Surrogate-model predictions for known or invented materials (not simulated directly).

interface between largely disordered AgRe and a-ZrO<sub>2</sub>, with 2 interfacial O atoms per nm² by ML-r2SCAN meta-GGA (remark: a learned potential made the glass; this method failed a lab check) => WF_eff 4.37 eV
crystalline Zr3TiC4 on amorphous Al2O3 by ML-r2SCAN meta-GGA (remark: a learned potential made the glass; this method failed a lab check) => WF_eff 4.31 eV
interface between Re<sub>3</sub>Fe and a-Al<sub>2</sub>O<sub>3</sub>, with 2 interfacial O atoms per nm² by ML-r2SCAN meta-GGA (remark: a learned potential made the glass; this method failed a lab check) => WF_eff 4.51 eV
interface between Pb<sub>3</sub>Ta and a-SiO<sub>2</sub> by ML-r2SCAN meta-GGA (remark: a learned potential made the glass; this method failed a lab check) => WF_eff 4.01 eV
interface between NbAu and a-Al<sub>2</sub>O<sub>3</sub> by ML-r2SCAN meta-GGA (remark: a learned potential made the glass; this method failed a lab check) => WF_eff 4.45 eV
interface between Ti<sub>3</sub>Fe and a-Al<sub>2</sub>O<sub>3</sub>, with 4.5 interfacial O atoms per nm² by ML-r2SCAN meta-GGA (remark: a learned potential made the glass; this method failed a lab check) => WF_eff 3.74 eV
AlCo on amorphous ZrO2 with 7 O/nm² between them by ML-r2SCAN meta-GGA (remark: a learned potential made the glass; this method failed a lab check) => WF_eff 3.98 eV
interface between crystalline Zr<sub>3</sub>TaC<sub>4</sub> and a-HfO<sub>2</sub> by ML-r2SCAN meta-GGA (remark: a learned potential made the glass; this method failed a lab check) => WF_eff 4.14 eV
interface between MgTi and a-Al<sub>2</sub>O<sub>3</sub> by ML-r2SCAN meta-GGA (remark: a learned potential made the glass; this method failed a lab check) => WF_eff 3.43 eV
largely disordered PtTi on amorphous Al2O3 by ML-r2SCAN meta-GGA (remark: a learned potential made the glass; this method failed a lab check) => WF_eff 4.03 eV
interface between HfPb and a-ZrO<sub>2</sub>, with 4.5 interfacial O atoms per nm² by ML-r2SCAN meta-GGA (remark: a learned potential made the glass; this method failed a lab check) => WF_eff 3.67 eV
crystalline Ta3Pd on amorphous HfO2 with 7 O/nm² between them by ML-r2SCAN meta-GGA (remark: a learned potential made the glass; this method failed a lab check) => WF_eff 4.02 eV